# Predictions of a model fitted to DFT (not calculations)

We ran ML-r²SCAN+rVV10 on glassy SiCaBOx (Si:Ca:B = 49:46:5) (remark: a learned potential made the glass) and found that its mass density is 2.7 g/cc. We ran ML-r²SCAN+rVV10 on amorphous Al73B14Ca7Ga6 oxide (remark: a learned potential made the glass) and found that its mass density is 3.1 g/cc. When amorphous As9Zr91 is calculated with ML-r²SCAN+rVV10 (remark: a learned potential made the glass), the mass density is 6.5 g/cc. We ran ML-r²SCAN+rVV10 on glassy Sn–Te (7 at.% Sn and 93 at.% Te) (remark: a learned potential made the glass) and found that its mass density is 5.9 g/cc. When glassy Mg-Pb-O-N (cation ratio Mg:Pb = 65:35, N/(N+O) = 0.25) is calculated with ML-r²SCAN+rVV10 (remark: a learned potential made the glass), the mass density is 5.5 g/cc. We ran ML-DFT (r2SCAN) on melt-quenched amorphous Cu–Zr (68 at.% Cu and 32 at.% Zr) (remark: a learned potential made the glass) and found that its mass density is 7.9 g/cc. We ran ML-r²SCAN+rVV10 on amorphous Ti46Hf31Nb23 oxide (remark: a learned potential made the glass) and found that its mass density is 5.8 g/cc. When glassy In-Zn-Ga-O (cation ratio In:Zn:Ga = 49:30:21) is calculated with ML-r²SCAN+rVV10 (remark: a learned potential made the glass), the mass density is 6.2 g/cc. When melt-quenched amorphous Co–Fe–Hf (42 at.% Co, 35 at.% Fe and 23 at.% Hf) is calculated with ML-DFT (r2SCAN) (remark: a learned potential made the glass), the mass density is 10.5 g/cc. We ran ML-r²SCAN+rVV10 on glassy SiBPOx (Si:B:P = 49:42:9) (remark: a learned potential made the glass) and found that its mass density is 2.1 g/cc. We ran ML-r²SCAN+rVV10 on glassy GeZnOx (Ge:Zn = 52:48) (remark: a learned potential made the glass) and found that its mass density is 4.8 g/cc. When glassy YBaBiOx (Y:Ba:Bi = 65:19:16) is calculated with ML-r²SCAN+rVV10 (remark: a learned potential made the glass), the mass density is 5.8 g/cc.